Surrogate-model predictions for possibly hypothetical materials:

At the ML-r2SCAN meta-GGA level, Mg2NbN3 (space group P6, no. 168) shows an effective hole mass of 1.47 m₀.

At the ML-r2SCAN, averaged at 300 K, over all directions level, Ag2ClGaSe2S2 (space group Fmm2, no. 42) shows an average hole effective mass of 0.84 m₀.

According to ML-r2SCAN meta-GGA, GaBi7Se8S4 (space group P-1) has an effective hole mass of 0.94 m₀.

At the ML-r2SCAN+rVV10 level, Rb6Tl2Pb2Se2S7 (space group R-3m) shows an effective hole mass of 3.10 m₀.

According to ML-r2SCAN meta-GGA, Rb3NaLi3Ti4AgF24 (space group P-1, no. 2) has an effective hole mass of 48 m₀.

At the ML-r2SCAN+rVV10 level, RaSr2Zn3C6O18 (space group P-1, no. 2) shows an effective hole mass of 5.7 m₀.

At the ML-r2SCAN+rVV10 level, La2Bi7O14 (space group P1) shows an effective hole mass of 5.5 m₀.

At the ML-r2SCAN meta-GGA level, PtAs2O7 (space group P-1) shows an effective hole mass of 3.8 m₀.

According to ML-r2SCAN+U+rVV10, K3MnBr7 (space group P4/mbm, no. 127) has an effective hole mass of 2.66 m₀.

At the ML-r2SCAN+rVV10 level, MnInAlS4 (space group R3m, no. 160) shows an effective hole mass of 1.90 m₀.

According to ML-r2SCAN meta-GGA, Rb2Zr(OH)6 (space group P21/c) has an effective hole mass of 13.9 m₀.

According to ML-r2SCAN+U, FrBaCo2F12 (space group C2/m) has an effective hole mass of 12.1 m₀.

At the ML-r2SCAN+U level, Sr2ScGaO5 (space group Cmc2_1, no. 36) shows an effective hole mass of 3.8 m₀.

At the ML-r2SCAN meta-GGA level, NaPbBiF6 (space group P4_2nm, no. 102) shows an effective hole mass of 2.22 m₀.

At the ML-r2SCAN meta-GGA level, MgCuPb2F12 (space group C2/c) shows an effective hole mass of 21.1 m₀.

At the ML-r2SCAN+rVV10 level, LiBiBr4 (space group C2/m, no. 12) shows an effective hole mass of 1.38 m₀.